# Output of a DFT surrogate

At the ML-r2SCAN meta-GGA level, Ga in the Al matrix (T = 400 K) shows a grain boundary segregation free energy of -0.24 eV.